Surrogate-model predictions

Q: What does ML-predicted r2SCAN+rVV10 give for Sn (100) grown on BaSb2O6 (11-20) (remark: this method failed a lab check: work of separation)?
A: The work of separation is 1.16 J/m2.